| Crystal | Space group | Case | Functional | Remark | Transition level above valence band (0/-1) [eV] |
|---|---|---|---|---|---|
| CO<sub>2</sub>Si<sub>2</sub> | P3, no. 143 | oxygen-site vacancy (V<sub>O</sub>) | ML-DD-RSH-CAM | further charges may be stable | 5.84 |